# Predictions of a model fitted to DFT for possibly hypothetical materials (not first-principles results)

CaRh2O4 in Pnma; ML-r²SCAN; static dielectric constant: 13.2
rhombohedral Al2MgS2Se2 in R-3m; ML-r2SCAN+rVV10; hole mass: 2.72 m_e